These calculated values have been blurred a little, so none is exact.

According to approximate HSE06, the metastable donor ionization energy (0/+) for substitutional fluorine on the oxygen site neighboring an oxygen vacancy in hexagonal lanthanum(III) oxide equals 0.1 eV.
System: substitutional zirconium on the silicon site neighboring a silicon vacancy in low quartz (silicon(IV) oxide) (remark: Zr_Si–v_Si(-4) can rearrange into a lower defect; Zr_Si–v_Si(-4) has rearranged away from the named sites; Zr_Si–v_Si(-4) may not be converged; Zr_Si–v_Si can rearrange into a lower defect); functional: approximate HSE06; metastable (4-/3-) CTL below the CBM: 1.85 eV.
Note on substitutional titanium on the hafnium site neighboring nitrogen at an interstitial site in baddeleyite-type hafnium dioxide (remark: Ti_Hf–N_i(-3) can rearrange into a lower defect; Ti_Hf–N_i can rearrange into a lower defect): metastable (3-/2-) CTL below the CBM with approximate HSE06 is 2.16 eV.
The table lists the approximate HSE06 metastable (2-/-) CTL below the CBM for substitutional lanthanum on the hafnium site neighboring substitutional magnesium on the hafnium site in hafnium zirconate (Pc, No. 7, ordered mixed crystal) as about 3.43 eV.
Modelling substitutional carbon on the oxygen site neighboring hydrogen at an interstitial site in monoclinic gallia (remark: C_O–H_i(+5) may not be converged; the host may rearrange around C_O–H_i(+5)) with approximate HSE06, one finds that the metastable (4+/5+) CTL below the CBM is about 1.88 eV.
When substitutional zirconium on the hafnium site neighboring hydrogen at an interstitial site in monoclinic hafnium dioxide is treated with approximate HSE06, the metastable (-/0) CTL below the CBM is 2.6 eV.
Q: What is the approximate HSE06 metastable donor ionization energy (0/+) for substitutional lutetium on the hafnium site neighboring substitutional nitrogen on the oxygen site in monoclinic hafnium dioxide (remark: the host may rearrange around Lu_Hf–N_O(+1))? A: about 3.83 eV.
With the approximate HSE06 functional, the metastable (2-/-) CTL below the CBM for substitutional aluminum on the zirconium site neighboring substitutional gallium on the hafnium site in hafnium zirconate (Pc, No. 7, ordered mixed crystal) works out to 4.48 eV.
For hydrogen at an interstitial site neighboring hydrogen at an interstitial site in hafnium zirconate (Pc, No. 7, ordered mixed crystal), the metastable (-/0) CTL below the CBM expected from approximate HSE06 is 0.08 eV.
